| crystal | space group | theory | static permittivity |
|---|---|---|---|
| trigonal magnesium beryllium zinc telluride Mg8BeZnTe10 | P3m1, #156 | ML-r2SCAN and r2SCAN+rVV10 | 8 |
| orthorhombic Sn4NiK4SeO6 | P2221, #17 | ML-r2SCAN and PBEsol+U | 11 |
| PbC2O6 | Pbcn | ML-r2SCANh | 12 |
| triclinic plutonium scandium protactinium chloride PuScPa2Cl12 | P-1, #2 | ML-r2SCAN and r2SCAN+rVV10 | 8 |
| Sc2GeO4 | I4/mmm | ML-r2SCAN0 | 55 |
| monoclinic VO2F | P21, #4 | ML-r2SCAN and r2SCAN+rVV10 | 20 |
| monoclinic magnesium niobium oxide MgNb2O6 | C2, #5 | ML-DFT-r2SCAN | 22 |
| monoclinic MoCr2KP2O11 | Cm, #8 | ML-r2SCAN+U and HSE06 | 9 |
| monoclinic yttrium nickel cobalt oxide Y2NiCoO6 | P21/c, #14 | ML-r2SCAN+U and HSE06 | 17 |
| rhombohedral calcium platinum fluoride CaPtF6 | R-3, #148 | ML-DFT-r2SCAN | 4.7 |
| rhombohedral Ba6CaZrB6O18 | R-3, #148 | ML-r2SCAN and r2SCAN+rVV10 | 12 |
| monoclinic InSSe | P21/c, #14 | ML-r2SCAN and r2SCAN+rVV10 | 13 |